Surrogate-model predictions

Within estimated r²SCAN+rVV10, R-3m HgIn(01-12) on R-3m Bi2GeTe4(0001) (remark: this method failed a lab check: work of separation) is found to have a separation work of 0.48 J m-2. a Fe(100)/Zr₃O(10-11) junction was studied in estimated r²SCAN+rVV10, where its separation work equals 3.83 J m-2. a PdSi(111)/Fe₃Si(111) junction was studied in estimated r²SCAN+rVV10, where its separation work equals 4.03 J m-2. Within estimated r²SCAN+rVV10, a cubic NbN(100)/fcc Co(110) junction is found to have a separation work of 2.53 J m-2. Rh(001) on Sc2Si2O7(110) (thortveitite structure) was studied in estimated r²SCAN+rVV10 (remark: this method failed a lab check: a work of adhesion's change between two substrates), where its ideal work of separation (W_sep) equals 1.24 J m-2. Within estimated r²SCAN+rVV10, a La₂BiO₂(103)/WB(001) junction is found to have a separation work of 1.59 J m-2. a tetragonal PbTiO₃(100)/Rb₂O(110) junction was studied in estimated r²SCAN+rVV10, where its separation work equals 1.65 J m-2. Within estimated r²SCAN+rVV10, Cmcm ScGe(001) on Cmcm V2B3(111) is found to have a separation work of 2.52 J m-2. Within estimated r²SCAN+rVV10, a PtCoO₂(01-12)/cubic GeTe(110) junction (remark: this method failed a lab check: work of separation) is found to have a separation work of 1.14 J m-2. an AlB2-type YSi₂(11-20)/Zn(10-10) junction was studied in estimated r²SCAN+rVV10, where its separation work equals 1.27 J m-2. Fm-3m Pd(100) on F-43m ZnS(100) was studied in estimated r²SCAN+rVV10 (remark: this method failed a lab check: work of separation), where its separation work equals 2.29 J m-2. Within estimated r²SCAN+rVV10, a SrSn(010)/LuMg(111) junction is found to have a separation work of 1.23 J m-2. Within estimated r²SCAN+rVV10, Ir(111) on Pd2Si(10−11) (Fe2P structure) (remark: this method has passed no lab check, and failed one on pairs that react) is found to have an ideal work of separation (W_sep) of 3.43 J m-2. Within estimated r²SCAN+rVV10, a GeSe(100)/NaYS₂(0001) junction is found to have a separation work of 0.36 J m-2. Au(111) on CaO(001) (rock salt structure) was studied in estimated r²SCAN+rVV10 (remark: this method failed a lab check: a work of adhesion's change between two substrates), where its ideal work of separation (W_sep) equals 0.83 J m-2. Pm-3m LiTl(110) on Cmcm Zr3AlN(001) was studied in estimated r²SCAN+rVV10, where its separation work equals 1.91 J m-2. a MgB₂(10-10)/cubic ZnS(110) junction was studied in estimated r²SCAN+rVV10 (remark: this method failed a lab check: work of separation), where its separation work equals 1.24 J m-2. a ScNiBi(110)/LaCrO₃(100) junction was studied in estimated r²SCAN+rVV10, where its separation work equals 1.82 J m-2. Within estimated r²SCAN+rVV10, a SrSnO₃(010)/LaYO₃(100) junction is found to have a separation work of 1.58 J m-2. Within estimated r²SCAN+rVV10, an YB₆(110)/InN(11-20) junction (remark: this method failed a lab check: work of separation) is found to have a separation work of 2.58 J m-2. a BaNbO₃(111)/Al(110) junction was studied in estimated r²SCAN+rVV10, where its separation work equals 2.46 J m-2. Within estimated r²SCAN+rVV10, P42/n Nb3Si(110) on P63/mcm Nb5N6(10-12) is found to have a separation work of 4.75 J m-2. an Y₅Si₃(10-10)/Hf₂Ge(101) junction was studied in estimated r²SCAN+rVV10, where its separation work equals 2.98 J m-2. a LaSe(100)/ZnGa₂O₄(100) junction was studied in estimated r²SCAN+rVV10 (remark: this method failed a lab check: work of separation), where its separation work equals 2.83 J m-2. Within estimated r²SCAN+rVV10, a ZrN(100)/YIr₂(100) junction is found to have a separation work of 2.81 J m-2. a ThNi₂(10-10)/Zr₃Te(101) junction was studied in estimated r²SCAN+rVV10, where its separation work equals 3.65 J m-2. a Fe₃Si(110)/La₂TiO₅(100) junction was studied in estimated r²SCAN+rVV10 (remark: this method failed a lab check: work of separation), where its separation work equals 1.86 J m-2. Within estimated r²SCAN+rVV10, a MgAu(111)/ScAs(100) junction is found to have a separation work of 1.34 J m-2. Within estimated r²SCAN+rVV10, Fm-3m Pd(111) on Pmmm KAuO2(001) (remark: this method failed a lab check: work of separation) is found to have a separation work of 0.46 J m-2. Within estimated r²SCAN+rVV10, Pbcn FeAl3Si2(001) on I4/mcm TiSb2(110) is found to have a separation work of 2.21 J m-2. an ErMg(100)/ZrW₂(100) junction was studied in estimated r²SCAN+rVV10, where its separation work equals 3.85 J m-2. Within estimated r²SCAN+rVV10, a Nb(110)/MgSe(100) junction (remark: this method failed a lab check: work of separation) is found to have a separation work of 1.7 J m-2.